Estimated by a model fitted to DFT

ML-predicted HSE06 predicts that the nearest-neighbour configuration of the La-on-Hf substitution and a vacant Hf site in baddeleyite-type HfO2 has a charge-neutral pair binding energy of 1.35 eV.

ML-estimated r2SCAN gives interstitial P diffusion in SiC [F-43m] (3C, charge -1) an activation energy for migration of 1.61 eV.